Estimates for ideal, clean interfaces

crystal, method, remark, work of separation [J/m²]
P6_3mc MoN(10-10) grown on Pnnm OsP2(101), ML-estimated r2SCAN+rVV10, this method failed a lab check: work of separation, 3.2
P6/mmm FeSn(20-21) grown on I-42m Ag2ZnSnS4(103), ML-estimated r2SCAN+rVV10, this method failed a lab check: work of separation, 1.6
Immm V3B4(110) grown on Amm2 La4O4Se3(100), ML-estimated r2SCAN+rVV10, this method failed a lab check: work of separation, 1.6
Ca(001)/V2C(110) (ζ-Fe2N structure) interface, ML-estimated r2SCAN+rVV10, "this method has passed no lab check, and failed one on pairs that react", 2.2
R-3 MgPSe3(0001) on 6H SiC(0001)A, ML-estimated r2SCAN+rVV10, -, 0.6
I-4 Ni3P(110) grown on Pm-3m ZrRu(100), ML-estimated r2SCAN+rVV10, -, 3.9
Fm-3m Au(100) grown on R-3m Bi2GeTe4(0001), ML-estimated r2SCAN+rVV10, this method failed a lab check: work of separation, 0.9
Pnma BaCO3(100) grown on Pnma MgB4(001), ML-estimated r2SCAN+rVV10, -, 1
Fm-3m ThSe(100) grown on Pm-3m TiIr3(100), ML-estimated r2SCAN+rVV10, -, 3.4
Fd-3m ZrW2(100) grown on P-3m1 PtSe2(0001), ML-estimated r2SCAN+rVV10, -, 2.8
Pnma PtSi(011) grown on C2/c Cu6Sn5(001), ML-estimated r2SCAN+rVV10, -, 2.1
P6_3/mmc TlInS2(10-12) grown on Pm-3m TlBr(110), ML-estimated r2SCAN+rVV10, -, 0.4
I4/mcm Hf2Ge(112) grown on R-3m Ba3P2O8(0001), ML-estimated r2SCAN+rVV10, this method failed a lab check: work of separation, 1.1
C2/m NbAs2(001) on P63/mmc WSe2(0001), ML-estimated r2SCAN+rVV10, this method failed a lab check: work of separation, 0.8
Fd-3m Mg2GeO4(111) grown on Pmn2_1 Cu2ZnSiS4(110), ML-estimated r2SCAN+rVV10, -, 1.4
Pnma Ni3B(001) on Fm-3m CdO(100), ML-estimated r2SCAN+rVV10, this method failed a lab check: work of separation, 2.7
P4/mbm Hf3Ge2(110) on P-6m2 WC(10-11), ML-estimated r2SCAN+rVV10, -, 4.3
Pm-3m Ba3SnO(111) on Fm-3m PtIn2(111), ML-estimated r2SCAN+rVV10, -, 1.6
I4/m Nb21S8(110) grown on Pm-3m LuPd(110), ML-estimated r2SCAN+rVV10, -, 2.9
C2/m TiO(201) grown on I4/mmm WSi2(110), ML-estimated r2SCAN+rVV10, -, 2.8
Fm-3m Ni(100) grown on P6_3/mmc WSe2(0001), ML-estimated r2SCAN+rVV10, this method failed a lab check: work of separation, 1.3
I4/mcm Cr5B3(001) on Pnma CaTiO3(010), ML-estimated r2SCAN+rVV10, this method failed a lab check: work of separation, 3.9
P6_3/mmc Os(0001) grown on I4/mmm KAgO(101), ML-estimated r2SCAN+rVV10, this method failed a lab check: work of separation, 1.6
Pm-3n V3Si(100) grown on Fm-3m SrS(100), ML-estimated r2SCAN+rVV10, this method failed a lab check: work of separation, 1
Fm-3m LaS(100) grown on F-43m AlP(110), ML-estimated r2SCAN+rVV10, this method failed a lab check: work of separation, 0.9
Pnma Nb2C(201) grown on Fm-3m Ar(110), ML-estimated r2SCAN+rVV10, this method failed a lab check: work of separation, 0.2
P2_1/c MoO2(10-1) grown on P4/mmm MnAl(201), ML-estimated r2SCAN+rVV10, -, 2.3
P6_3/mmc Tc(10-10) grown on P4_2/ncm AuBr(001), ML-estimated r2SCAN+rVV10, this method failed a lab check: work of separation, 0.9
Fd-3m LaRu2(100) grown on Cmc2_1 Bi2SiO5(100), ML-estimated r2SCAN+rVV10, this method failed a lab check: work of separation, 3
I41/amd Zr9S2(001) on Pm-3n Mo3Ga(100), ML-estimated r2SCAN+rVV10, -, 4.6
Ce(111)/Nb2C(01−11) (anti-CdI2 structure) interface, ML-estimated r2SCAN+rVV10, "this method has passed no lab check, and failed one on pairs that react", 3
Cmcm SrSn(010) grown on P-3m1 SnSe2(0001), ML-estimated r2SCAN+rVV10, this method failed a lab check: work of separation, 1.1